Estimated by a model fitted to DFT

Within ML-estimated r2SCAN+rVV10, cubic BaTe(100) covered by monoclinic ZrS3(001) is found to have an ideal work of separation of 0.3 J/m².
cubic NaCl(100) covered by rhombohedral HgIn(01-12) was studied in ML-estimated r2SCAN+rVV10 (remark: this method failed a lab check: work of separation), where its ideal work of separation equals 0.3 J/m².
cubic LaN(100) covered by cubic AuZn(100) was studied in ML-estimated r2SCAN+rVV10 (remark: this method failed a lab check: work of separation), where its ideal work of separation equals 1.7 J/m².
Within ML-estimated r2SCAN+rVV10, rhombohedral Ca2AsI(0001) covered by TaN(10-11) (P-6m2) (remark: this method failed a lab check: work of separation) is found to have an ideal work of separation of 0.5 J/m².
Within ML-estimated r2SCAN+rVV10, R-3m CdCN2(11-20) on R-3 CaPdF6(01-12) is found to have an ideal work of separation of 0.9 J/m².
Within ML-estimated r2SCAN+rVV10, tetragonal RbAlF4(001) covered by fcc Pd(100) (remark: this method failed a lab check: work of separation) is found to have an ideal work of separation of 0.2 J/m².
trigonal Se(10-10) covered by trigonal BeF2(10-11) was studied in ML-estimated r2SCAN+rVV10, where its ideal work of separation equals 0.3 J/m².
Within ML-estimated r2SCAN+rVV10, P4/nmm CuMnAs(100) on Fd-3m TiW(100) [bcc (100)] is found to have an ideal work of separation of 3.3 J/m².